Rough figures, taken from calculations and perturbed at random

ZrHfO$_4$ (Pc, No. 7), complex of an O monovacancy and a H interstitial defect, an ordered alloy by approximate HSE06 → pairing energy for $\mathrm{V_{O}}^{-1}$ + $\mathrm{H_{i}}^{-1}$ ⇌ ($\mathrm{V_{O}}$–$\mathrm{H_{i}}$)$^{-2}$ (isolated defects minus complex) 0.33 eV
baddeleyite-type HfO$_2$, complex of a F dopant on an O site and a Sc dopant on a Hf site by approximate HSE06 → pairing energy for neutral pair from neutral constituents (isolated defects minus complex) 5.66 eV
2H-WS$_2$ (P6$_3$/mmc, No. 194), complex of a Nb dopant on a W site and a S monovacancy by approximate HSE06 → pairing energy for neutral pair from neutral constituents (isolated defects minus complex) 0.01 eV
α-quartz SiO2 (P3221), As on Si's site next to interstitial O by approximate HSE06 (remark: the host may rearrange around As_Si–O_i(-3); As_Si–O_i(-3) may not be converged) → pairing energy for Fermi level at the conduction band minimum (isolated defects minus complex) -0.75 eV
ZB GaAs, complex of a B dopant on a Ga site and a N dopant on an As site by approximate HSE06 (remark: B_Ga–N_As(-2) has rearranged away from the named sites) → pairing energy for $\mathrm{B_{Ga}}^{0}$ + $\mathrm{N_{As}}^{0}$ + 2 e⁻ ⇌ ($\mathrm{B_{Ga}}$–$\mathrm{N_{As}}$)$^{-2}$ (isolated defects minus complex) 0.16 eV
cubic InP (F$\bar{4}$3m, No. 216), complex of a Mg dopant on an In site and a P-on-In antisite by approximate HSE06 → pairing energy for $\mathrm{Mg_{In}}^{-1}$ + $\mathrm{P_{In}}^{+2}$ ⇌ ($\mathrm{Mg_{In}}$–$\mathrm{P_{In}}$)$^{+1}$ (isolated defects minus complex) 0.07 eV
ZnGaInO$_4$ (P2/m, No. 10), complex of an Al dopant on a Zn site and a N dopant on an O site, an ordered alloy by approximate HSE06 → pairing energy for neutral pair from neutral constituents (isolated defects minus complex) 1.89 eV
zinc-blende SiGe (F$\bar{4}$3m, No. 216), complex of an As dopant on a Si site and a P dopant on a Ge site, an ordered alloy by approximate HSE06 (remark: As_Si–P_Ge can rearrange into a lower defect) → pairing energy for $\mathrm{As_{Si}}^{+1}$ + $\mathrm{P_{Ge}}^{+1}$ + 2 e⁻ ⇌ ($\mathrm{As_{Si}}$–$\mathrm{P_{Ge}}$)$^{0}$ (isolated defects minus complex) 0.56 eV
wurtzite GaN (P6$_3$mc, No. 186), complex of a S dopant on a N site and a N monovacancy by approximate HSE06 → pairing energy for $\mathrm{S_{N}}^{+1}$ + $\mathrm{V_{N}}^{-1}$ ⇌ ($\mathrm{S_{N}}$–$\mathrm{V_{N}}$)$^{0}$ (isolated defects minus complex) 1.28 eV
bixbyite Y$_2$O$_3$, complex of an Al dopant on an Y site and an Y monovacancy by approximate HSE06 → pairing energy for Fermi level at the conduction band minimum (isolated defects minus complex) 0.68 eV
β-Ga2O3 (C2/m), Be on Ga's site next to a vacancy of O by approximate HSE06 → pairing energy for neutral pair from neutral constituents (isolated defects minus complex) 2.08 eV
w-AlN, complex of a B dopant on an Al site and a N interstitial by approximate HSE06 → pairing energy for $\mathrm{B_{Al}}^{+1}$ + $\mathrm{N_{i}}^{+2}$ ⇌ ($\mathrm{B_{Al}}$–$\mathrm{N_{i}}$)$^{+3}$ (isolated defects minus complex) 1.63 eV
A-La$_2$O$_3$, complex of an Al dopant on a La site and a F dopant on an O site by approximate HSE06 → pairing energy for $\mathrm{Al_{La}}^{-1}$ + $\mathrm{F_{O}}^{+1}$ ⇌ ($\mathrm{Al_{La}}$–$\mathrm{F_{O}}$)$^{0}$ (isolated defects minus complex) 0.25 eV
tetragonal SrTiO3 (I4/mcm), vacancy of Sr next to interstitial H by approximate HSE06 (remark: sensitive to the host's soft mode; the perfect host can distort, which the reference lacks) → pairing energy for $\mathrm{V_{Sr}}^{-2}$ + $\mathrm{H_{i}}^{+1}$ ⇌ ($\mathrm{V_{Sr}}$–$\mathrm{H_{i}}$)$^{-1}$ (isolated defects minus complex) 1.31 eV
α-CaF$_2$, complex of an Y dopant on a Ca site and an Y dopant on a Ca site by approximate HSE06 → pairing energy for $\mathrm{Y_{Ca}}^{+1}$ + $\mathrm{Y_{Ca}}^{+1}$ ⇌ ($\mathrm{Y_{Ca}}$–$\mathrm{Y_{Ca}}$)$^{+2}$ (isolated defects minus complex) -0.45 eV
rhombohedral AlLaO$_3$, complex of a Hf dopant on an Al site and an O monovacancy by approximate HSE06 → pairing energy for $\mathrm{Hf_{Al}}^{+1}$ + $\mathrm{V_{O}}^{+1}$ ⇌ ($\mathrm{Hf_{Al}}$–$\mathrm{V_{O}}$)$^{+2}$ (isolated defects minus complex) -0.52 eV